Crystal	Space group	Functional	Average interband ε₂ between 800 and 2500 nm
NiAl2O	Cmcm	ML-r²SCAN	18.8
TaIr2Sr2	R-3m, no. 166	ML-r2SCAN+rVV10	19.7